Approximate values: calculated results with some random noise added.

The approximate r²SCAN (VASP, relaxed) number for the ΔΦBn of Al for Ge in the film (site 4, with 2 Ti, 3 Ge and 1 Si as neighbours) at a contact of amorphous Ti0.33(Si,Ge)0.67 on Si0.5Ge0.5, sample 4 is 0.0 eV.
For P_Ge in the amorphous layer of the a-Ti0.50(Si,Ge)0.50/Si0.5Ge0.5 contact (sample 11, site 3, neighbors: 1 Ti + 3 Ge), the ΔΦBn at the approximate HSE06 + SOC level of theory is about -0.05 eV.
We report the approximate HSE06 (Ansatz, unrelaxed) ΔΦBn for substitutional Ga on Ge site 4, coordinated by 1 Ti, 1 Ge and 3 Si, in atomic layer 3 of the Si0.5Ge0.5/amorphous Ti0.33(Si,Ge)0.67 interface (sample 4) as 0.71 eV.
According to approximate r²SCAN (VASP, relaxed), the ΔΦBn for sample 3 of the contact of amorphous Ti0.33Si0.67 on silicon with Si replaced by In at plane 3, site 1 (4 Si neighbours) equals about 0.49 eV.
Approximate HSE06 + SOC puts the ΔΦBn for Ga for Si in plane 2 (site 2, with 1 Ti, 2 Ge and 2 Si as neighbours) at a contact of amorphous Ti0.50(Si,Ge)0.50 on Si0.5Ge0.5, sample 2 at about 0.18 eV.
Approximate r²SCAN (VASP, relaxed) puts the ΔΦBn for B for Si in plane 3 (site 1, with 4 Si as neighbours) at a contact of amorphous Ti0.50Si0.50 on Si, sample 10 at about 0.48 eV.
